Machine-learning estimates, not calculations

| compound | method | remark | ideal work of separation (W<sub>sep</sub>) [J/m2] |
|---|---|---|---|
| Pm-3m LaPb3(100) on Pm-3m LaZn(110) | ML-estimated r²SCAN+rVV10 | - | 1.6 |
| Immm CsO(010) on Cc Cu2GeS3(010) | ML-estimated r²SCAN+rVV10 | - | 0.56 |
| Mo<sub>3</sub>Si(100) on top of RuSi(110) | ML-estimated r²SCAN+rVV10 | this method failed a lab check: work of separation | 4.54 |
| Pd(100) on top of YbHg(110) | ML-estimated r²SCAN+rVV10 | - | 3.51 |
| NbB(001) on top of TbMg(110) | ML-estimated r²SCAN+rVV10 | - | 2.92 |
| Pm-3m LaMg(100) on I4/mcm CoSn2(101) | ML-estimated r²SCAN+rVV10 | - | 2.31 |
| ZrW<sub>2</sub>(110) on top of BeTe(110) | ML-estimated r²SCAN+rVV10 | this method failed a lab check: work of separation | 2.58 |
| Ca<sub>3</sub>WO<sub>6</sub>(010) on top of SrTiO<sub>3</sub>(110) | ML-estimated r²SCAN+rVV10 | - | 2.61 |